Machine-learning estimates, not calculations

When the Fm-3m NbN(100)/Cmcm CaPtO3(010) interface is calculated with surrogate r2SCAN+rVV10 (remark: this method failed a lab check: work of separation), the work of separation is 1.8 J/m². When the P6_3/mmc TiSe(10-10)/C2/m In2Ge2O7(010) interface is calculated with surrogate r2SCAN+rVV10 (remark: this method failed a lab check: work of separation), the work of separation is 1.47 J/m². We ran surrogate r2SCAN+rVV10 on the P6/mmm MgB2(10-10)/Pmmm KAuO2(001) interface (remark: this method failed a lab check: work of separation) and found that its work of separation is 0.45 J/m². When the Fd-3m YRh2(110)/Pnnm PtO2(010) interface is calculated with surrogate r2SCAN+rVV10 (remark: this method failed a lab check: work of separation), the work of separation is 4.9 J/m².